We used a machine-learned model to estimate what the named method would give for every value below; these are not calculations or measurements. Some random noise has been added.

Using ML-estimated r2SCAN, we find that the minimum segregation energy (interface minus semiconductor interior, at the most favourable site) for an extra Li atom between lattice sites sitting between the Au (fcc) film and the Si(001) surface (remark: an idealized interface) is -1.31 eV.
The neutral-pair binding energy for the nearest-neighbour pair of a single Sb atom replacing Si and interstitial Na in silicon, according to ML-estimated HSE06, is 0.40 eV.
Estimated defect-pair binding energy (all species neutral, positive for attraction) for the first-neighbour pair formed by the Bi-on-B substitution and F substituting for N in cubic BN (ML-estimated HSE06): about 1.6 eV.
Going by ML-estimated r2SCAN, the segregation energy (negative when the best interface site is more stable than a site inside the semiconductor) for Yb (fcc) on Si(110) with the P_Si substitutional defect at the interface (remark: an idealized interface) should be -1.5 eV.
The predicted interfacial work of separation for the Sb(0001)/HfO2(-111) (baddeleyite structure) junction incorporating B at a dose of 9.2e14 cm^-2 (remark: not checked against measurements), using ML-estimated r2SCAN, is 0.1 J/m².
The ML-estimated r2SCAN functional places the best-site segregation energy (interface minus semiconductor interior) for interstitial H at an interface site in the HfW2 (relaxed from COD 1538989)/Ge(001) stack (remark: an idealized interface) at -1.84 eV.
The short answer is that the ML-estimated HSE06 binding energy (drop in energy from two distant neutral defects to one neutral pair) for the first-neighbour pair formed by one C atom in place of a host Sn atom and one F atom in an interstitial position in SnO2 is 1.6 eV.
With the ML-estimated r2SCAN+rVV10 functional, the relaxed separation energy per unit area for an interface holding 1.0e15 Si atoms per square centimetre between Ru(0001) and baryte-type BaSO4(100) (remark: this method failed a lab check: a work of adhesion's change between two substrates) works out to 0.67 J/m2.
Turning to the Te_Si substitutional defect located at the Si(001)/ZrGe2 boundary (remark: an idealized interface), the ML-estimated r2SCAN segregation energy (energy change on moving the dopant from inside the semiconductor to its most stable interface site) amounts to -1.5 eV.
The value we adopt for the ML-estimated r2SCAN impurity-modified work of separation of a layer of Rh(001) on a substrate of ZrO2(100) (polar orthorhombic hafnia structure) with 10.7 atoms of C per square nanometre sandwiched between them (remark: not checked against measurements) is 0.3 J/m2.
The entry for the 1NN complex of the Au_i defect with an interstitial B atom in hafnon, HfSiO4 records the ML-estimated HSE06 pair binding energy (neutral charge states, negative if unbound) as about 3.07 eV.
We consider an interface holding 1.25 ML of H between Sb(0001) and bixbyite-type Sc2O3(110) (remark: not checked against measurements), for which the ML-estimated r2SCAN relaxed work of separation is about 0.19 J/m2.
The neutral binding energy (referenced to the two isolated neutral defects, positive if pairing is favoured) that ML-estimated HSE06 assigns to the nearest-neighbour pair of the Sc_Si substitutional defect and a single Au interstitial in SiGe (F-43m) is 2.9 eV.
